Values estimated by a neural network for known or invented materials (not calculations).

1. tetragonal N$_{2}$SrTi in P4/nmm, No. 129, substitutional O impurity at the N site (O$_{\mathrm{N}}$), in the growth environment that most promotes this defect: ML-r²SCAN with HSE06 band edges (remark: further charges may be stable) formation energy at the VBM for charge state -1 3.4 eV
2. monoclinic Al$_{2}$BiPd$_{9}$ in Cm, No. 8: ML-r2SCAN meta-GGA C$_{33}$ 209 GPa